Properties predicted by machine learning for known or invented materials (not first-principles results)

ML-r²SCAN run on tantalum niobium nickel phosphide TaNb₄Ni₄P₄ [I4/m, No. 87] finished: bulk modulus B = 232 GPa
ML-r²SCAN with HSE06 band edges run on ABW-type RbAlSiO₄, Cr on the Al site (Cr_Al), in the growth that favours it most (remark: further charges may be stable) finished: defect formation energy with E_F halfway between the VBM and CBM = 1.00 eV
ML-r²SCAN run on K3Sr5Ta4V4O24 [C2] finished: formation energy = -3.03 eV atom⁻¹
ML-r²SCAN+rVV10 run on rubidium mercury chloride Rb₂Hg₃Cl₈ [P4̄m2, No. 115] finished: formation energy = -1.29 eV atom⁻¹
ML-r²SCAN run on W₂NiPt₃ intermetallic [P2₁/m, No. 11], (001)-oriented surface finished: work function φ = 5.17 eV
ML-r²SCAN run on solid solution of arsenic in tantalum at a temperature of 800 K finished: free energy of grain boundary segregation = -1.43 eV
ML-HSE06 run on C₁₀H₁₂O₃ [P1̄, No. 2] finished: predicted E_gap = 4.35 eV
ML-r²SCAN run on Zn₄AsS₂Br(101) [I4̄, No. 82] finished: surface energy γ = 0.46 J m⁻²
ML-RPBE run on Na₂ZnSn intermetallic [P6₃/mmc, No. 194], (101̄0)-oriented surface finished: RPBE-calculated hydrogen adsorption energy ΔE_H* = 0.21 eV
ML-r²SCAN+rVV10 run on indium tin telluride In₄SnTe₄ [R3̄m, No. 166] finished: bulk modulus B = 28.6 GPa
ML-r²SCAN run on Ag, dilute P solute finished: heat of solution ΔH_sol from the pure element = 0.77 eV
ML-r²SCAN+rVV10 run on Hf₂₉Te₄₇S₂₄ glass (remark: a learned potential made the glass) finished: ρ = 6.98 g cm⁻³